Crystal & Symmetry & Functional & Result \\
\hline
MnP$_2$S$_6$ & C2/c, monoclinic & ML-r2SCAN & m$_h$* 3.3 m₀ \\
KLiPuO3 & P21/m & ML-r2SCAN+rVV10 & m$_h$* 6.9 m₀ \\
NaIn2UI6 (sodium indium uranium iodide) & P2_1 & ML-r2SCAN+U+rVV10 & m$_h$* 6.6 m₀ \\
LaYTeO$_6$ & P$\bar{3}$1c, trigonal & ML-r2SCAN & m$_h$* 4.3 m₀ \\
RbNaS$_2$O$_7$ & P$\bar{1}$, triclinic & ML-r2SCAN, averaged at 300 K, over all directions & avg. m$_h$* 19.2 m₀ \\
Ba$_4$NaAgRh$_2$O$_8$ & P3m1, trigonal & ML-r2SCAN & m$_h$* 7.3 m₀ \\
Na$_7$Al$_3$O$_8$ & P$\bar{1}$, triclinic & ML-r2SCAN & m$_h$* 16.3 m₀ \\
C6H13CdNO9 & P21 & ML-r2SCAN & m$_h$* 7.9 m₀ \\
Lu(OH)$_3$ & R$\bar{3}$, rhombohedral & ML-r2SCAN & m$_h$* 3.02 m₀ \\
C$_5$H$_{12}$N$_8$O$_8$ & I$\bar{4}$, tetragonal & ML-r2SCAN+rVV10 & m$_h$* 10.7 m₀ \\
Ba4ZnCd3H4N4 & R-3m & ML-r2SCAN & m$_h$* 1.38 m₀ \\
Cs$_2$CdZn$_2$Se$_4$ & C2/m, monoclinic & ML-r2SCAN+rVV10 & m$_h$* 0.97 m₀ \\